the beryllium(0001)–lanthanum aluminate (11−20) interface was studied in ML-r2SCAN+rVV10 (remark: this method failed a lab check), where its separation work equals 1.19 J m⁻².
Within ML-r2SCAN+rVV10, the iron(110)–barium fluoride (111) interface (remark: this method failed a lab check) is found to have a separation work of 0.64 J m⁻².
the iridium(111)–aluminum fluoride (11−20) interface was studied in ML-r2SCAN+rVV10 (remark: this method failed a lab check), where its separation work equals 0.28 J m⁻².
Within ML-r2SCAN+rVV10, the lead(111)–hafnium disilicide (111) interface (remark: this method failed a lab check) is found to have a separation work of 1.07 J m⁻².
Within ML-r2SCAN+rVV10, the rhodium(111)–tantalum monoboride (111) interface (remark: this method failed a lab check) is found to have a separation work of 5.32 J m⁻².
La(001) on La2SiO5(100) (X1 oxyorthosilicate structure) was studied in ML-r2SCAN+rVV10 (remark: this method failed a lab check), where its separation work equals 1.31 J m⁻².
the CuPd(110)–hafnium carbide (110) interface was studied in ML-r2SCAN+rVV10 (remark: this method failed a lab check), where its separation work equals 4.01 J m⁻².
Within ML-r2SCAN+rVV10, the nickel(001)–Si-terminated pentatungsten trisilicide (110) interface (remark: this method failed a lab check) is found to have a separation work of 4.25 J m⁻².
the tin(100)–tantalum disilicide (10−11) interface was studied in ML-r2SCAN+rVV10 (remark: this method failed a lab check), where its separation work equals 1.75 J m⁻².
Within ML-r2SCAN+rVV10, the rhenium(0001)–α-silicon nitride-type silicon nitride (0001) interface (remark: this method failed a lab check) is found to have a separation work of 2.66 J m⁻².
Within ML-r2SCAN+rVV10, the CuZn(110)–corundum-type indium oxide (0001) interface (remark: this method failed a lab check) is found to have a separation work of 1.35 J m⁻².
Y(0001) on YB2(10−11) (aluminium diboride structure) was studied in ML-r2SCAN+rVV10 (remark: this method failed a lab check), where its separation work equals 2.55 J m⁻².
Sb(0001) on NbC(110) (rock salt structure) was studied in ML-r2SCAN+rVV10 (remark: this method failed a lab check), where its separation work equals 1.71 J m⁻².
Cu3Au(111) on VC(110) (rock salt structure) was studied in ML-r2SCAN+rVV10 (remark: this method failed a lab check), where its separation work equals 3.28 J m⁻².
the gold(001)–tin monoxide (001) interface was studied in ML-r2SCAN+rVV10 (remark: this method failed a lab check), where its separation work equals 1.24 J m⁻².
Within ML-r2SCAN+rVV10, the palladium(111)–tungsten trioxide (010) interface (remark: this method failed a lab check) is found to have a separation work of 0.63 J m⁻².